C₂GeSc₅ (I4/mcm) was studied in ML-r2SCAN, where its plasma frequency equals 1.85 eV. magnesium hafnium telluride (MgHfTe₃) (Pc) was studied in ML-r2SCAN+rVV10, where its estimated band gap equals 0.34 eV. a-Si-Te-Sb-Se (31 at.% Te, 24 at.% Sb and 10 at.% Se, balance Si) was studied in ML-r2SCAN+rVV10 (remark: a learned potential made the glass), where its formation energy equals 0.03 eV/atom. Within ML-r2SCAN, As₂Gd₃Nb₉O₃₂ (P1) is found to have a hole mass of 8.9 m_e.